compound, functional, remark, electron barrier from the first layer into the second [eV]
interface of ZnSe0.5Te0.5 with AlAs grown on GaAs0.25P0.75(001), ML-HSE06 with spin–orbit coupling, this method failed a lab check, -0.3